| crystal | method | remark | barrier height ΦBn [eV] |
|---|---|---|---|
| single-layer SnSe supported on NiSi2(111) | ML-r2SCAN+rVV10 with HSE06 band edges | this method failed a lab check | 0.8 |
| monolayer PbI2 on Pb(100) | ML-r2SCAN+rVV10 with HSE06 band edges | this method failed a lab check | -0.2 |
| single-layer ZrS2 supported on ZrSiTe | ML-r2SCAN+rVV10 with HSE06 band edges | this method failed a lab check | 0.3 |
| monolayer WSi2N4 on Zn(10-10) | ML-r2SCAN+rVV10 with HSE06 band edges | this method failed a lab check | 1.2 |
| single-layer MoTe2 supported on VSe2 | ML-r2SCAN+rVV10 with HSE06 band edges | this method failed a lab check | 1.2 |
| monolayer HfSe2 on ZrSiS | ML-r2SCAN+rVV10 with HSE06 band edges | this method failed a lab check | 0.3 |
| single-layer GaS supported on Td-WTe2 | ML-r2SCAN+rVV10 with HSE06 band edges | this method failed a lab check | 1.1 |
| single-layer PbI2 supported on Ti2CCl2 | ML-r2SCAN+rVV10 with HSE06 band edges | this method failed a lab check | 0.6 |
| single-layer α-In2Se3 (tetrahedral In down) supported on Ru(0001) | ML-r2SCAN+rVV10 with HSE06 band edges | this method failed a lab check | 0.1 |
| single-layer ZrSe2 supported on Td-WTe2 | ML-r2SCAN+rVV10 with HSE06 band edges | this method failed a lab check | 0.2 |
| monolayer MoSSe (Se side down) on TiS2 | ML-r2SCAN+rVV10 with HSE06 band edges | this method failed a lab check | 1.8 |
| single-layer GaSe supported on ZrSiS | ML-r2SCAN+rVV10 with HSE06 band edges | this method failed a lab check | 1.5 |
| single-layer phosphorene supported on Nb2CS2 | ML-r2SCAN+rVV10 with HSE06 band edges | this method failed a lab check | 1.3 |
| single-layer MoSe2 supported on Tl(10-10) | ML-r2SCAN+rVV10 with HSE06 band edges | this method failed a lab check | 0.4 |
| single-layer MoS2 supported on AuIn2(111) | ML-r2SCAN+rVV10 with HSE06 band edges | this method failed a lab check | 0.4 |
| single-layer SnS2 supported on Ni(100) | ML-r2SCAN+rVV10 with HSE06 band edges | this method failed a lab check | 0.7 |